crystal; symmetry; functional; result
KRa₄F₁₀; I4/m; ML-r²SCAN; estimated bandgap energy 0.00 eV
MoSeC; P-3m1; ML-r2SCAN+rVV10; αV/3 at 300 K 7.0 ×10⁻⁶ K⁻¹